Estimated by a model fitted to DFT

- Ge-I, H_{i}–Mn_{i} center: ML-predicted HSE (remark: shallow levels aren't counted) transition level above valence band (+1/0) 0.28 eV